At the ML-r2SCAN meta-GGA level, Na3Al4Si5B3O22 (Pnma) (at 300 K) shows a wave-like tunneling share of κL in percent of 20.4. According to ML-r²SCAN+rVV10, ThAgKSe3 (Cmcm) (at 300 K) has a wave-like tunneling share of κL in percent of 8.1. According to ML-r2SCAN meta-GGA, Sr3CaO4 (I4/mmm) (at 300 K) has a wave-like tunneling share of κL in percent of 5.5. At the ML-r²SCAN+rVV10 level, CuGd2KS4 (Cmcm) (at 300 K) shows a wave-like tunneling share of κL in percent of 4.9. According to ML-r²SCAN+rVV10, ScSbSe3S (P1) (at 300 K) has a wave-like tunneling share of κL in percent of 4.8. At the ML-r2SCAN meta-GGA level, AlLi3O3 (Cmcm) (at 300 K) shows a wave-like tunneling share of κL in percent of 7.2. According to ML-r2SCAN meta-GGA, ZrCa4N4 (P-43m) (at 300 K) has a wave-like tunneling share of κL in percent of 6.6. According to ML-r²SCAN+U, MnNiO3 (R-3) (at 300 K) has a wave-like tunneling share of κL in percent of 0.7. According to ML-r2SCAN meta-GGA, Ta3Sc(AsO4)6 (R3) (at 300 K) has a wave-like tunneling share of κL in percent of 42.9. According to ML-r2SCAN meta-GGA, InCo4KSe8 (F-43m) (at 300 K) has a wave-like tunneling share of κL in percent of 4.8. At the ML-r2SCAN meta-GGA level, ZnGa2SeO3 (P1) (at 300 K) shows a wave-like tunneling share of κL in percent of 0.9. According to ML-r²SCAN+U, HfNiBa2O6 (P-3m1) (at 300 K) has a wave-like tunneling share of κL in percent of 4.4.